These calculated values have been blurred a little, so none is exact.

Within the approximate r2SCAN approximation, the E(d = 4.87 Å) − E(nearest pair) for q = +2 (lowest found) for Zr on Hf's site next to a vacancy of O in monoclinic HfO2 (P21/c) takes the value -0.11 eV.
What does approximate PBE0 give for the donor level (+1/0) above Ev of a defect pair of La substituting for Hf and B substituting for Si (La_Hf–B_Si) in zircon-type HfSiO4 (remark: the host may rearrange around B_Si–La_Hf(+1))? 0.16 eV.
Note on migration of the La interstitial in cubic AlAs (F-43m, zinc-blende, q=+3) (remark: In r2SCAN a form with the displaced host atom further from the guest, or the host further rearranged, lies up to 0.2 eV below the lowest compact form): energy barrier for three-dimensional migration with approximate r2SCAN is about 0.46 eV.
In the approximate r2SCAN+rVV10 with HSE06 band edges description of rhombohedral Al2O3(01-12) covered by MnF2(100), the ΔEv (MnF2 relative to Al2O3) is about 1.8 eV.
For the B-doped a-Ti0.50Ge0.50/Ge contact (sample 1, dopant on Ge site 2 in plane 2, with 4 Ge neighbors), the change in electron barrier height (ΔΦB,n) expected from approximate r2SCAN (Ansatz, on VASP's structure, k points: 4) is 0.13 eV.
Q: What is the approximate HSE06 Eb (Al_Sc⁰ + Zr_Sc⁰ -> (Al_Sc-Zr_Sc)⁰, positive means attraction) for a defect pair of Zr substituting for Sc and Al substituting for Sc (Zr_Sc–Al_Sc) in cubic Sc2O3 (Ia-3)? A: 0.05 eV.
The approximate r2SCAN number for the highest solute-jump saddle-point energy Esp of V_In-mediated Sc_In diffusion in cubic In2O3 (Ia-3, bixbyite, q=-3) is 2.41 eV.
In this work, the change in electron barrier height (ΔΦB,n) for sample 13 of Si0.5Ge0.5 contacted by amorphous Ti0.50(Si,Ge)0.50 with the Si atom at site 1 of plane 3 (adjacent to 1 Ge and 3 Si) replaced by Sn at the approximate r2SCAN (Ansatz, on VASP's structure) level is 0.0 eV.
Approximate r2SCAN puts the migration barrier along [1 -1 -1] for V_Hf-mediated Si_Hf diffusion in monoclinic HfO2 (P2_1/c, monoclinic, q=-4) at 4.47 eV.
Checked the approximate r2SCAN Eb (Sn_Si⁰ + F_i⁺¹ -> (Sn_Si-F_i)⁺¹, positive means attraction) for a defect pair of F at an interstitial site and Sn substituting for Si (F_i–Sn_Si) in alpha-quartz SiO2 (remark: Sn_Si–F_i(+1) can rearrange into a lower defect; Sn_Si–F_i can rearrange into a lower defect; the host may rearrange around Sn_Si–F_i(+1); F_i(+1) can rearrange into a lower defect; F_i can rearrange into a lower defect) and got 0.7 eV.
For amorphous HfO2 with a crystalline W metal gate, interfacial oxygen 7 nm⁻² (remark: a learned potential made the glass), the approximate r2SCAN unrelaxed work of separation is 2.76 J m⁻².
Going by approximate r2SCAN, the segregation energy per defect for a (21-30) grain boundary in ruthenium where O occupies void 1 and C occupies void 2 should be about -1.5 eV.
